At the ML-r2SCAN meta-GGA level, calcium pyroniobate in Cmc21, No. 36 shows a highest longitudinal piezoelectric constant e of 2.34 C/m².